Surrogate-model predictions

[estimated r2SCAN+rVV10] Ba3SnO(100) deposited on AlP(100) (remark: this method failed a lab check: work of separation): work of separation = 2.13 J/m^2
[estimated r2SCAN+rVV10] CaH2(100) deposited on GaF3(10-14): work of separation = 2.02 J/m^2
[estimated r2SCAN+rVV10] ZnTe(100) deposited on LaOS(201): work of separation = 0.66 J/m^2
[estimated r2SCAN+rVV10] TaN(10-11) (P-6m2) deposited on LuMg(100): work of separation = 3.47 J/m^2